Estimates, from a fitted model

Columns: ML-estimated band gap [eV]; ML-estimated volume per atom V₀ [Å³]; ML-estimated Debye temperature Θ_D [kelvins]
Y2S2IF | 3.2 26 230
CaTe7As2 | 0.67 31 170
Zn0.3Cd0.7InGaSe2S2 | 2.6 25 230
BaAg2GeSe3S | 1.7 26 180
CdSbClO2 | 3.2 18.0 230
EuCrBiS3 | 0.9 23 220
orthorhombic Cl2Co0.02Mn0.98 [Pnnm, no. 58] | 5.3 24 230
orthorhombic Ag0.02Cu1.98GeSe3 [Imm2, no. 44] | 0.8 22 250
K3AgS2 | 2.5 32 190
Be3Bi1.98Pt0.02 | 0.25 18.6 230
Mo0.95Rh0.05Se2 | 1.4 20 250
Al0.45B0.55N | 6.0 8.3 1200
cubic In3BSb4 [P-43m, no. 215] | 0.30 30 220
PrVZn2O6 [P-1] | 2.7 12.7 380
NaTa0.28Nb0.72O3 | 3.5 12.0 480
Cs4SbAs3Se7 | 1.6 35 130
Mn2AgClO3 | 1.5 13.7 280
Zn0.2Mg0.8Se | 3.7 25 260
HoSc2ClO4 | 5.5 14.8 430
Mg(ClO3)2 | 7.8 14.1 310
Zn3AsTe4 | 1.1 28 210
Rb1.56Ti6.62Ni1.38O16 | 2.4 12.4 510
Na5DyW4S16 | 2.0 24 200
tetragonal BiOBr0.9I0.1 [P4/nmm, no. 129] | 2.3 21 160
NaBiSiO4 | 3.8 13.7 370
Se0.3S0.7 | 2.3 26 160
SrCaZnN2 | 1.9 17.3 390
Nd2Se2S | 2.2 26 250
Sn0.8Cu0.2S2 | 1.4 22 270
W0.6Si0.4S2 | 1.8 20 250
CsInW2O8 | 4.6 19.6 230
Na2SnTe11C8 | 1.3 26 160